{"formula": "PrPtGa", "sg": "#62", "xc": "ML-DFT (r2SCAN)", "absorption cross section per unit volume of a small sphere in water from 400 to 700 nm [μm²/μm³]": 19.7}
{"formula": "ScPt2Cd3", "sg": "P6/mmm", "xc": "ML-DFT (r2SCAN)", "absorption cross section per unit volume of a small sphere in water from 400 to 700 nm [μm²/μm³]": 21.0}
{"formula": "La2Sn3", "sg": "#63", "xc": "ML-DFT (r2SCAN)", "absorption cross section per unit volume of a small sphere in water from 400 to 700 nm [μm²/μm³]": 15.2}
{"formula": "MgNiGa4", "sg": "#97", "xc": "ML-DFT (r2SCAN)", "absorption cross section per unit volume of a small sphere in water from 400 to 700 nm [μm²/μm³]": 9.4}
{"formula": "Ca3NbGa2Ni7Ru", "sg": "#38", "xc": "ML-DFT (r2SCAN)", "absorption cross section per unit volume of a small sphere in water from 400 to 700 nm [μm²/μm³]": 16.6}
{"formula": "Mg3InN", "sg": "Pm-3m", "xc": "ML-DFT (r2SCAN)", "absorption cross section per unit volume of a small sphere in water from 400 to 700 nm [μm²/μm³]": 28.2}
{"formula": "Ho2Au2Al15", "sg": "#166", "xc": "ML-DFT (r2SCAN)", "absorption cross section per unit volume of a small sphere in water from 400 to 700 nm [μm²/μm³]": 8.81}
{"formula": "Ca3Ni3Sn2", "sg": "Pnma", "xc": "ML-DFT (r2SCAN)", "absorption cross section per unit volume of a small sphere in water from 400 to 700 nm [μm²/μm³]": 24.8}